Approximate values from a learned model for possibly hypothetical materials (not first-principles results):

Q: What does ML-HSE06 hybrid DFT give for SrBi2Al2O7 [#155]?
A: The ε_∞ is 3.3.

Task: estimate the ML-r2SCANh result for CdGaAlSiP4 [#113].
Answer: ε_∞ 9

Task: estimate the ML-HSE06 hybrid DFT result for Ba3InTe4I [#140].
Answer: ε_∞ 6.2

Q: What does ML-HSE06 hybrid DFT give for BaBi2O4 [I41]?
A: The ε_∞ is 4.2.